Machine-learning estimates, not calculations

compound  method  remark  interface separation energy [J m-2]
TaRu(101)/cubic GaN(110)  ML-predicted r²SCAN+rVV10  this method failed a lab check: work of separation  4.7
W$_2$B(001)/NaBr(100)  ML-predicted r²SCAN+rVV10  this method failed a lab check: work of separation  0.5